Machine-learning estimates, not calculations

| Compound | Space group | Case | Method | Result |
|---|---|---|---|---|
| m-zirconia | - | Sc-for-Zr substitution neighboring a Co interstitial | surrogate HSE06 | binding energy (positive if they attract) (Sc_Zr(-1) + Co_i(-1) → Sc_Zr–Co_i(-2)) 0.12 eV |
| 2H-tungsten disulfide | P6_3/mmc | Ag-for-W substitution neighboring a F interstitial | ML-estimated HSE06 | binding energy (positive if they attract) (Ag_W(0) + F_i(-1) → Ag_W–F_i(-1)) 0.38 eV |